## Ti2GaN(0001) [P63/mmc] deposited on lanthanum aluminate (0001) [R-3c]
ML-r2SCAN+rVV10 with HSE06 band edges results
remark: this method failed a lab check
electron barrier: 1.03 eV

## tantalum diarsenide (10-1) [C2/m] deposited on arsenic triselenide (010) [P21/c]
ML-r2SCAN+rVV10 with HSE06 band edges results
remark: this method failed a lab check
electron barrier: 1.08 eV